Estimated by a model fitted to DFT

| formula | space group | case | theory | remark | result |
|---|---|---|---|---|---|
| α-Al2O3 | - | one C atom in place of a host Al atom paired with an extra C atom between lattice sites at nearest-neighbour distance | ML-estimated HSE06 | - | pair binding energy (C_Al(+1) + C_i(+4) → C_Al–C_i(+5)) 0.86 eV |
| monoclinic HfO2 | P21/c | P_Hf-Li_i complex | estimated HSE06 | - | energy released by the reaction P_Hf(-1) + Li_i(+1) → P_Hf–Li_i(0) 0.98 eV |
| rutile TiO2 | P42/mnm | nearest-neighbor pair of a Mg_Ti substitution and a B_Ti substitution | ML-predicted HSE06 | shallow levels aren't counted | -1/-3 level relative to the VBM 0.77 eV |
| 4H-SiC | - | nearest-neighbor pair of an In_Si substitution and substitutional Ga on the Si sublattice | ML-estimated HSE06 | shallow levels aren't counted | transition level below conduction band (0/-1) 2.77 eV |
| silicon | - | nearest-neighbour pair of a single Cl interstitial and an extra H atom between lattice sites | ML-estimated HSE06 | - | Fermi-level-dependent binding energy at the conduction band's bottom 1.65 eV |
| α-quartz SiO2 | - | F on O's site next to Zn on Si's site | estimated HSE06 | - | equilibrium binding energy at mid-gap 4 eV |
| monoclinic Ga2O3 | - | F on O's site next to interstitial Ga | estimated HSE06 | shallow levels aren't counted | transition level above valence band (+4/+2) 3.04 eV |
| wurtzite AlN | - | La_Al-N_i complex | ML-HSE06 | shallow levels aren't counted | transition level above valence band (+3/+2) 0.5 eV |
| rutile SnO2 | - | Mn on the Sn sublattice paired with Ga substituting for Sn at nearest-neighbour distance | estimated HSE06 | shallow levels aren't counted | ε(0/-1) − E_V 1.51 eV |
| beta-Si3N4 | - | Zr substituting for Si next to a Li_i interstitial | surrogate HSE06 | shallow levels aren't counted | transition level above valence band (+1/0) 3.63 eV |
| diamond | - | Be_i-H_i complex | surrogate HSE06 | shallow levels aren't counted | transition level for +1/0 relative to the VBM 2.42 eV |
| bulk 2H-MoS2 | - | Si substituting for Mo and a single Mg atom replacing Mo on neighbouring sites | ML-predicted HSE06 | - | binding energy in the neutral charge state 0.92 eV |